# Predictions of a model fitted to DFT for known or invented materials

With ML-HSE06, we obtain for amorphous Rh0.54Ga0.29Se0.17 (remark: a learned potential made the glass) an estimated bandgap without tail states of 2.93 eV. Calculations on monolayer MoSi2N4 on Ni(111) with ML-r²SCAN+rVV10 with HSE06 band edges (remark: this method failed a lab check) yield a Schottky barrier to the conduction band of 0.23 eV. With ML-r²SCAN+rVV10 with HSE06 band edges, we obtain for the Co(0001)/Ti-terminated CaTiO3(010) interface a Schottky barrier to the conduction band of 0.51 eV. Calculations on HfTe6Mo7C2 in R-3m with ML-r2SCAN yield a bulk modulus K of 54 GPa. Calculations on a rhombohedral CdCl2(0001)/orthorhombic BaI2(001) junction with ML-r²SCAN+rVV10 (remark: this method failed a lab check) yield a work of separation of 0.18 J/m^2. Calculations on RbSnCl3 in Pna21 with ML-r²SCAN and r²SCAN+rVV10 yield a high-frequency dielectric constant ε∞ of 3.32. With ML-r2SCAN, we obtain for a neutral vacancy on the scandium sublattice (VSc) in Sc2Mg2Au in I4/mmm (scandium chemical potential at its upper limit) a defect formation enthalpy ΔHf of 1.58 eV. With ML-HSE06, we obtain for the (131) surface of RbLa4NiO8 in Cmmm (from the bulk band edges) an E_vac − E_VBM of 5.74 eV. Calculations on monoclinic ZnAs2(100) on top of tetragonal CaO2(001) with ML-r²SCAN+rVV10 with HSE06 band edges yield a hole barrier from the film into the substrate of 2.14 eV. With ML-r2SCAN, we obtain for a neutral vacancy on the scandium sublattice (VSc) in ScRhZrSi2 in I-4m2 (scandium chemical potential at its upper limit) a defect formation enthalpy ΔHf of 3.72 eV. With ML-r2SCAN, we obtain for a-SiO2 covered by Mo3Y (remark: a learned potential made the glass; this method failed a lab check) a Φm,eff of 3.37 eV. Calculations on a neutral vacancy on the gold sublattice (VAu) in InAuScS3 in Cmcm (gold chemical potential at its upper limit) with ML-r2SCAN yield a defect formation enthalpy ΔHf of 0.48 eV. Calculations on Ag2Au9Zn in P4/mmm with ML-r2SCAN yield a free-carrier plasma frequency of 7.61 eV. With ML-r²SCAN+D3, we obtain for amorphous Si12P15Te55Se18 (remark: a learned potential made the glass) a formation energy E_f of -0.01 eV atom⁻¹. Calculations on NbRh3 on BeTe(110) with ML-r²SCAN with HSE06 band edges (remark: this method failed a lab check) yield a Schottky barrier to the conduction band of 1.79 eV. With ML-r2SCAN, we obtain for MgTi4Ru5 in I-4m2 a free-carrier plasma frequency of 4.77 eV.